Machine-learning estimates, not calculations

Crystal & Space group & System & Method & Remark & Result \\
\hline
crystalline InGaZnO4, with Ga and Zn ordered in rows & - & manganese in place of one zinc atom next to a Zr_Ga substitution & ML-predicted HSE06 & - & binding energy, neutral complex from neutral partners 0.09 eV \\
4H-SiC & - & Be_i-F_i complex & estimated HSE06 & - & binding energy (positive if they attract) (Be_i(+2) + F_i(-1) → Be_i–F_i(+1)) 1.9 eV \\
Si-I & - & vanadium interstitial defect complexed with a H interstitial defect & ML-estimated HSE06 & - & E$_{b}$ for E$_{F}$ at the CBM (positive = bound) 1.69 eV \\
wurtzite GaN & P63mc & P on N's site next to Te on N's site & ML-estimated HSE06 & - & Fermi-level-dependent binding energy at the valence band's top 0.67 eV \\
monoclinic ZrO2 & - & Se on O's site next to a vacancy of O & ML-HSE06 & - & binding energy evaluated at the conduction band's bottom 0.6 eV \\
HfO2 & - & Au atom at an interstitial site in charge state +2, monoclinic & estimated r2SCAN & - & migration barrier 3.21 eV \\
hexagonal La2O3 & P-3m1 & Br_O-V_O pair & ML-estimated HSE06 & - & binding energy (positive if they attract) (Fermi level at mid-gap) 0.28 eV \\
BN & P63/mmc & interstitial Be in charge state 0, hexagonal & ML-r2SCAN & - & energy barrier for diffusion (excluding formation) 0.26 eV \\
tetragonal SnO & - & complex of one Ta atom in place of a host Sn atom and the Nb_Sn substitutional defect at nearest-neighbour separation & ML-estimated HSE06 & - & binding energy (positive if they attract) (between neutral defects) -0.21 eV \\
tetragonal SrTiO3 & I4/mcm & one Cu atom in place of a host Sr atom adjacent to In substituting for Sr & surrogate HSE06 & - & fixed-charge binding energy for Cu_Sr(+1) + In_Sr(+1) → Cu_Sr–In_Sr(+2) 0.16 eV \\
bixbyite In2O3 & - & interstitial Ge atoms in charge state +2 & estimated r2SCAN & - & migration energy 1.34 eV \\
β-Si3N4 & - & complex of substitutional Sc on the Si sublattice and an O atom at an interstitial site & ML-HSE06 & shallow levels aren't counted & transition level above valence band (+1/0) 0.24 eV \\